Neural-network predictions

- Ti4Re3Ni [Im-3m], (110) surface: an ML model of the study of adsorption in HSE06+D4 (starting from r2SCAN's structures) HSE06-D4 adsorption energy of OH -2.1 eV
- PrSnZn [Pnma, no. 62], (210) facet: ML-BEEF-vdW, on RPBE's structures E_ads of CO (BEEF-vdW) -0.8 eV